Al0.55Ta0.27Si0.18O1.86 glass by ML-DFT-HSE06 (remark: a learned potential made the glass) -> predicted E_g including tail states 5.01 eV
Mg0.47Al0.37Ta0.16O1.425 glass by ML-DFT-HSE06 (remark: a learned potential made the glass) -> predicted E_g including tail states 5.06 eV